# Learned estimates of DFT results for known or invented materials

Eu2 Nb1 O5 S2 Tc1 Zn1 in #156 was studied in ML-r2SCAN, where its heat of formation equals -2.3 eV atom⁻¹. Within ML-r2SCAN on a learned potential's paths, vacancy-mediated Pd self-diffusion in Cs6 Ge2 Pd1 S8 in #2 (ion charge: 2, path: the easiest) is found to have a barrier height for migration of 1.4 eV. Within an ML model of the study of adsorption in HSE06 (starting from r2SCAN's structures), the (110) Ga1 Ir1 Mn2 surface in #216 is found to have a hybrid-DFT (HSE06) adsorption energy for *H of -0.7 eV. Within ML-r2SCAN+rVV10, C12H9BrN2 in #2 is found to have a valence-band hole effective mass of 6 m₀. amorphous Si62Sr38 oxynitride with 66% N was studied in ML-r2SCAN with HSE06's shift (remark: a learned potential made the glass; this method failed a lab check), where its predicted Eg (Tauc) equals 4.1 eV. Within ML-r2SCAN, the (021) O1 Sb6 surface in #15 is found to have a work function φ of 4.5 eV. glassy 69.3SiO2-30.7B2O3 (mol%) was studied in ML-r2SCAN with HSE06's shift (remark: a learned potential made the glass; this method failed a lab check), where its predicted Eg (Tauc) equals 8.2 eV. Within ML-r2SCAN+rVV10 with HSE06 band edges, the RbErO2(0001) (R-3m)/ThO2(111) (Fm-3m) heterojunction (remark: 4f levels left out) is found to have a valence band offset (film relative to the substrate) of 4.5 eV. Within ML-r2SCAN, SiO2 with a Hf3Si metal gate (remark: a learned potential made the glass) is found to have a work per unit area to separate the interface without relaxation of 2.5 J/m^2. Within ML-r2SCAN+rVV10, Mo1 Nb1 S5 Zr1 in #143 is found to have a heat of formation of -1.4 eV atom⁻¹. NiPb on amorphous Al2O3 was studied in ML-r2SCAN (remark: a learned potential made the glass; this method failed a lab check), where its effective work function of the metal on the dielectric equals 4.2 eV. Sr and O on each other's sites in Sr2GdScO4F2 in Pnma (charge: 0) was studied in ML-r2SCAN, where its defect formation energy E_form of a closely spaced antisite pair equals 8.5 eV.